Surrogate-model predictions

Compound & System & Functional & Pairing energy for Br_{N}⁺² + Li_{Ga}⁰ → (Br_{N}-Li_{Ga})⁺² (energy released on pairing) [eV] \\
\hline
gallium mononitride & Li-Br pair (Li_{Ga}–Br_{N}) & ML-predicted HSE & 1.71 \\